# ML estimates for materials that may not exist (not calculations)

When the Ti$_3$Al(0001)/tetragonal ZrO$_2$(100) interface, fit 4 is calculated with ML-r2SCAN+rVV10 with HSE06 band edges (remark: this method failed a lab check), the barrier height Φ$_{Bn}$ is 0.78 eV.